According to ML-r²SCAN with HSE06's shift, amorphous Hf30Nb13Se57 (remark: a learned potential made the glass; this method failed a lab check) has an estimated Eg (Tauc) of 2.3 eV.
According to ML-r²SCAN with HSE06's shift, B0.57Y0.25Si0.18O1.59 glass (remark: a learned potential made the glass; this method failed a lab check) has an estimated Eg (Tauc) of 6.7 eV.